Estimates for ideal, clean interfaces

Task: estimate the ML-estimated r²SCAN+rVV10 result for hexagonal beryllium oxide (10$\bar{1}$0) on top of olivine-type beryllium aluminate (100).
Answer: work of interfacial separation 2.84 J m⁻²

Q: What does ML-estimated r²SCAN+rVV10 give for tetragonal K$_2$MgH$_4$(001) on top of orthorhombic Rb$_2$P$_3$(111)?
A: The work of interfacial separation is 0.28 J m⁻².

Task: estimate the ML-estimated r²SCAN+rVV10 result for tetragonal molybdenum monoboride (001) on top of orthorhombic yttrium fluoride (010) (remark: this method failed a lab check: work of separation).
Answer: work of interfacial separation 0.41 J m⁻²

Q: What does ML-estimated r²SCAN+rVV10 give for CsCl-type PrMg(100) on top of tetragonal MnIr(110)?
A: The work of interfacial separation is 3.13 J m⁻².

Task: estimate the ML-estimated r²SCAN+rVV10 result for rutile-type iridium oxide (101) on top of cubic BaNbO$_3$(110).
Answer: work of interfacial separation 2.42 J m⁻²

Q: What does ML-estimated r²SCAN+rVV10 give for ferroelectric orthorhombic hafnium oxide (110) on top of tetragonal Ba$_2$HfS$_4$(001)?
A: The work of interfacial separation is 1.43 J m⁻².

Task: estimate the ML-estimated r²SCAN+rVV10 result for orthorhombic copper germanium telluride (010) on top of tetragonal Y$_2$BiO$_2$(103).
Answer: work of interfacial separation 0.69 J m⁻²

Q: What does ML-estimated r²SCAN+rVV10 give for hexagonal hafnium diboride (11$\bar{2}$0) on top of orthorhombic Li$_2$PdO$_2$(011) (remark: this method failed a lab check: work of separation)?
A: The work of interfacial separation is 1.53 J m⁻².

Task: estimate the ML-estimated r²SCAN+rVV10 result for hexagonal lanthanum(0001) on top of hexagonal vanadium aluminum carbide (0001).
Answer: work of interfacial separation 3.05 J m⁻²

Q: What does ML-estimated r²SCAN+rVV10 give for R-3 MgTiO3(01-12) on Fm-3m ZrO2(110)?
A: The work of interfacial separation is 2.09 J m⁻².

Q: What does ML-estimated r²SCAN+rVV10 give for monoclinic Nb$_2$Se$_3$(10$\bar{1}$) on top of tetragonal Zr$_3$GeO$_8$(001) (remark: this method failed a lab check: work of separation)?
A: The work of interfacial separation is 0.42 J m⁻².

Task: estimate the ML-estimated r²SCAN+rVV10 result for tetragonal TiGa$_3$(001) on top of hexagonal vanadium diboride (10$\bar{1}$2).
Answer: work of interfacial separation 3.8 J m⁻²

Task: estimate the ML-estimated r²SCAN+rVV10 result for Cmcm Nb2B3(111) on Im-3m Na(110).
Answer: work of interfacial separation 1.32 J m⁻²

Q: What does ML-estimated r²SCAN+rVV10 give for Si-terminated trimolybdenum silicide (110) covered by strontium(111) (remark: this method has passed no lab check, and failed one on pairs that react)?
A: The work of separation (WoS) is 2.03 J m⁻².

Q: What does ML-estimated r²SCAN+rVV10 give for trigonal aluminum phosphate (0001) on top of hexagonal gallium(II) sulfide (0001)?
A: The work of interfacial separation is 0.26 J m⁻².

Q: What does ML-estimated r²SCAN+rVV10 give for Fm-3m NiO(100) on Pnma AlO2H(100)?
A: The work of interfacial separation is 0.87 J m⁻².

Q: What does ML-estimated r²SCAN+rVV10 give for cubic bismuth orthosilicate (110) on top of monoclinic zirconium trisulfide (001)?
A: The work of interfacial separation is 0.23 J m⁻².

Task: estimate the ML-estimated r²SCAN+rVV10 result for tetragonal hafnium dihydride (112) on top of tetragonal diiron boride (101).
Answer: work of interfacial separation 3.44 J m⁻²

Q: What does ML-estimated r²SCAN+rVV10 give for α-Ta(110) on top of tetragonal zirconium silicon selenide (001)?
A: The work of interfacial separation is 2.08 J m⁻².

Q: What does ML-estimated r²SCAN+rVV10 give for Fd-3m LaMg2(111) on P-3m1 Ta2C(01-11)?
A: The work of interfacial separation is 2.63 J m⁻².

Q: What does ML-estimated r²SCAN+rVV10 give for cubic sodium bromide (100) on top of tetragonal Ba$_2$ZrO$_4$(001)?
A: The work of interfacial separation is 0.67 J m⁻².

Q: What does ML-estimated r²SCAN+rVV10 give for hafnium nitride (001) covered by Cu$_3$Au(111) (remark: this method has passed no lab check, and failed one on pairs that react)?
A: The work of separation (WoS) is 2.71 J m⁻².

Task: estimate the ML-estimated r²SCAN+rVV10 result for hexagonal yttrium disilicide (10$\bar{1}$0) on top of cubic Mo$_3$Ga(110).
Answer: work of interfacial separation 4.65 J m⁻²

Q: What does ML-estimated r²SCAN+rVV10 give for rhombohedral CuRhO$_2$(10$\bar{1}$1) on top of hexagonal copper scandium oxide (10$\bar{1}$0)?
A: The work of interfacial separation is 2.06 J m⁻².